Rough figures, taken from calculations and perturbed at random

Formula; Symmetry; System; Method; Remark; Result
ZnTe; -; H_i diffusion, singly positive; approximate r²SCAN; -; 3D migration energy barrier E_m 0.63 eV
WSe2; P63/mmc; Li_i diffusion, bulk 2H, singly positive; approximate r²SCAN; -; migration energy for two-dimensional diffusion in the (0 0 1) plane 0.55 eV
2H-MoS2; P63/mmc; P on S's site next to P on S's site; approximate HSE; P_S–P_S(-2) has its parts in two layers; E_bind (positive = bound) for (P_S-P_S)⁻² formed from P_S⁻¹ + P_S⁻¹ -0.39 eV
Y2O3; Ia-3; diffusion of yttrium-site hafnium via yttrium vacancies, bixbyite, doubly negative; approximate r²SCAN; -; 3D migration energy barrier E_m 4.1 eV
monoclinic ZrO2; P21/c; Sc on Zr's site next to Ti on Zr's site; approximate HSE; -; E_bind (positive = bound) for neutral defects 0.49 eV
beta-Si3N4; P63/m; Ge on Si's site next to a vacancy of N; approximate HSE; -; (-1/0) defect level above the top of the valence band 3.12 eV
MgO; Fm-3m; Ti on Mg's site next to interstitial H; approximate HSE; -; (0/+1) defect level above the top of the valence band 4.27 eV
Si2N2O; Cmc21; Au_i diffusion, orthorhombic, singly negative; approximate r²SCAN; -; migration barrier along [0 0 1] 0.63 eV
ZrSiO4; I41/amd; pair made of aluminum on the silicon site and lanthanum on the zirconium site (Al_Si–La_Zr); approximate HSE; -; E_bind (positive = bound) for (Al_Si-La_Zr)⁻² formed from Al_Si⁻¹ + La_Zr⁻¹ -1.08 eV
YF3; Pnma; H_i diffusion, orthorhombic, singly positive; approximate r²SCAN; -; migration energy for two-dimensional diffusion in the (0 1 0) plane 0.53 eV
AlN; -; pair made of gallium on the aluminum site and zinc on the aluminum site (Ga_Al–Zn_Al); approximate HSE; -; (0/+1) defect level above the top of the valence band 0.29 eV
GaAs; -; pair made of tin on the gallium site and an arsenic vacancy (Sn_Ga–V_As); approximate HSE; "Sn_Ga–v_As(-1) can rearrange into a lower defect; Sn_Ga–v_As can rearrange into a lower defect; v_As can rearrange into a lower defect"; E_bind (positive = bound) for (Sn_Ga-V_As)⁻¹ formed from Sn_Ga⁺¹ + V_As⁻¹ + e⁻ 1.39 eV